Compound  Space group  System  Method  Formation energy [eV]
BiCs$_{2}$CuSe$_{4}$  I-42m, tetragonal  neutral Cs vacancy defect (Vac$_{Cs}$), Cs-rich regime  ML-r2SCAN+rVV10  3.58